Machine-learning estimates, not calculations

ML-estimated r2SCAN+rVV10 gives the Fe (110)/Ti-ended Ti2AlC (0001) interface (remark: this method has passed no lab check, and failed one on pairs that react) a work of separation (WoS) of 4.8 J m⁻².

ML-estimated r2SCAN+rVV10 predicts that a Pt (111)/AuBr (001) junction (remark: this method failed a lab check: work of separation) has a work of interfacial separation of 0.7 J m⁻².

ML-estimated r2SCAN+rVV10 predicts that a fcc Co (110)/trigonal SiO2 (01-11) junction (remark: this method failed a lab check: work of separation) has a work of interfacial separation of 1.8 J m⁻².

ML-estimated r2SCAN+rVV10 predicts that a TaN (10-10) [P-6m2]/YCo5 (0001) junction has a work of interfacial separation of 3.1 J m⁻².

ML-estimated r2SCAN+rVV10 gives the Pt (111)/WB (112) interface (remark: this method has passed no lab check, and failed one on pairs that react) a work of separation (WoS) of 4.4 J m⁻².

ML-estimated r2SCAN+rVV10 predicts that the Rh (111)/Mo2C (111) interface (remark: this method has passed no lab check, and failed one on pairs that react) has a work of separation (WoS) of 4.1 J m⁻².

ML-estimated r2SCAN+rVV10 predicts that a Ni2Si (100)/Nb (100) junction has a work of interfacial separation of 4.6 J m⁻².

ML-estimated r2SCAN+rVV10 predicts that a LiTl (111)/tetragonal ZrO2 (101) junction (remark: this method failed a lab check: work of separation) has a work of interfacial separation of 0.9 J m⁻².

ML-estimated r2SCAN+rVV10 gives a Ni3Se2 (01-12)/K3AuO (110) junction (remark: this method failed a lab check: work of separation) a work of interfacial separation of 0.8 J m⁻².

ML-estimated r2SCAN+rVV10 predicts that a Nd2O2S (0001)/NdSF (001) junction has a work of interfacial separation of 0.6 J m⁻².

ML-estimated r2SCAN+rVV10 gives a Zr (0001)/Y4C5 (010) junction a work of interfacial separation of 3.5 J m⁻².

ML-estimated r2SCAN+rVV10 gives a ZrTe (10-10)/Er2O2Se (0001) junction (remark: this method failed a lab check: work of separation) a work of interfacial separation of 0.4 J m⁻².

ML-estimated r2SCAN+rVV10 gives a LaPd3 (100)/TiC (100) junction a work of interfacial separation of 3.1 J m⁻².

ML-estimated r2SCAN+rVV10 predicts that P21/c Ca3WO6(001) on Fdd2 Ba3P4(010) has a work of interfacial separation of 0.7 J m⁻².

ML-estimated r2SCAN+rVV10 predicts that an In (110)/ScAl3 (110) junction has a work of interfacial separation of 1.8 J m⁻².

ML-estimated r2SCAN+rVV10 gives C2/m Ni3Sn4(001) on I4/mcm Co2B(110) a work of interfacial separation of 3.4 J m⁻².